Learned estimates of DFT results for possibly hypothetical materials (not first-principles results):

Calculations on a vacant Fe site in Fe4SiO8 (#62) with ML-r²SCAN with HSE06 band edges (remark: further charges may be stable) yield a (0/+) level relative to the valence band maximum of 0.9 eV. Calculations on the Pt3Sn(111)–zinc aluminate (001) (spinel type) interface with ML-r²SCAN+rVV10 (remark: this method failed a lab check) yield a work of separation W_sep of 0.9 J/m2. Calculations on MgSnP2 (#14) with ML-r²SCAN+rVV10 yield an isotropic average of the lattice thermal conductivity tensor at room temperature without isotopic disorder (phonon Boltzmann equation, r2SCAN meta-GGA) of 9 W/(m K). With ML-r2SCAN meta-GGA, we obtain for Ca4Bi2O9 (#176) a shear modulus μ of 44 GPa. With ML-HSE06 hybrid DFT, we obtain for a Ca interstitial in CaB2C2 (#140) (remark: further charges may be stable) a (0/+) level relative to the valence band maximum of 1.0 eV. Calculations on Ag6GeO4(SO4) (I41/amd) with ML-r2SCAN meta-GGA (remark: without LO-TO splitting) yield an ω_max(Γ) of 1052 cm-1. Calculations on Be2O7Cl6 (#58) with ML-r²SCAN+rVV10 yield an incompressibility of 14 GPa. Calculations on Cu5Sn6Sb2 (#166) with ML-r²SCAN+rVV10 yield an E_form of 0.1 eV atom⁻¹. Calculations on SrNiP2O7 (P21/c) with ML-r²SCAN+U yield a shear modulus μ of 43 GPa. Calculations on RbYMgTe3 (#63) with ML-r²SCAN+rVV10 yield a predicted band gap of 2.0 eV. With ML-r2SCAN meta-GGA, we obtain for a dilute Pd solute in Mo (Im-3m) a dissolution energy from the elemental solute of 1.0 eV. Calculations on Hg0.5625Zn0.1875Cd0.25S0.75Se0.25/In0.5625Al0.1875Ga0.25As, pseudomorphic on Ge(110) with ML-HSE06 with spin–orbit coupling (remark: this method failed a lab check) yield a valence band offset ΔE_v (positive if lower in In0.5625Al0.1875Ga0.25As) of -0.7 eV. With ML-r²SCAN+rVV10, we obtain for Rb2CdZr2Se6 (C2/m) a hole mass of 0.7 mₑ. With ML-r²SCAN+D3, we obtain for amorphous Ge22S10Te68 (remark: a learned potential made the glass) a formation energy of 0.0 eV atom⁻¹. Calculations on SrIr2B2(1 1 1) (#70) with an ML model of the study of adsorption in HSE06+D4 (starting from r²SCAN's structures) yield a ΔE_ads of S (HSE06-D4) of -2.7 eV. Calculations on Mg3CaS4 (#31) with ML-r²SCANh yield a static ε_r of 7. Calculations on the (11-21) surface of Ba3Sb2P (P-62m) (from the bulk band edges) with ML-r²SCAN+rVV10 yield an ionization potential (IP) of 3.2 eV. With ML-r²SCANh, we obtain for Zn4Te3Se (P312) a static ε_r of 10. Calculations on single-layer bismuth telluride in contact with silver(110) with ML-r²SCAN+rVV10 yield a W_ad (unrelaxed) of 0.8 J/m2. Calculations on Pt2Mn4WTe8 (#111) with ML-HSE06 hybrid DFT yield a predicted band gap of 0.3 eV. With ML-r2SCAN meta-GGA, we obtain for crystalline Nb3WC4/zirconia (remark: a learned potential made the glass) a W_sep (unrelaxed) of 1.7 J/m2. With ML-r2SCAN meta-GGA, we obtain for ScOs2Si2 (I4/mmm) a predicted band gap of 0.0 eV. Calculations on tetragonal copper gallium diselenide (110) with a hexagonal beryllium oxide (11-20) overlayer with ML-r²SCAN+rVV10 (remark: this method failed a lab check) yield a work of separation W_sep of 0.3 J/m2. Calculations on Hf2TaSi (Cmcm) with ML-r2SCAN meta-GGA yield an intrinsic resistivity at 300 K of 44 uOhm cm. Calculations on indium arsenide/Al0.375In0.625Sb, pseudomorphic on In0.125Al0.875Sb(110) with ML-HSE06 with spin–orbit coupling (remark: this method failed a lab check) yield a conduction band offset ΔE_c (positive if lower in InAs) of 1.3 eV. With ML-r2SCAN meta-GGA, we obtain for Ba6Y3ScW2O18 (P-1) (remark: without LO-TO splitting) an ω_max(Γ) of 822 cm-1. Calculations on zinc/hafnium oxide with ML-r2SCAN meta-GGA (remark: a learned potential made the glass) yield a W_sep (unrelaxed) of 0.8 J/m2. Calculations on amorphous La0.7Y0.3O0.91N0.39 on 4H-SiC with ML-r²SCAN with hybrid band edges (remark: a learned potential made the glass; this method failed a lab check) yield a conduction-edge offset (La0.7Y0.3O0.91N0.39 relative to 4H-SiC) of -0.4 eV. Calculations on Y0.5La0.5ScO3/La0.5Y0.5Al0.75Lu0.25O3, pseudomorphic on KTa0.5Nb0.5O3(001) with an ML model of a dielectric-dependent hybrid with spin–orbit coupling (remark: this method failed a lab check) yield a valence band offset ΔE_v (positive if lower in La0.5Y0.5Al0.75Lu0.25O3) of -0.1 eV. With ML-r2SCAN meta-GGA, we obtain for Sr6AgSi2 (#71) a predicted band gap of 0.0 eV. With ML-r²SCAN+rVV10, we obtain for the (001) surface of BaRaGaSe4 (Pnma) an ionization potential (IP) of 4.0 eV. Calculations on CaGa2Br2Cl6 (#147) with ML-r²SCAN+rVV10 yield a hole mass of 8 mₑ.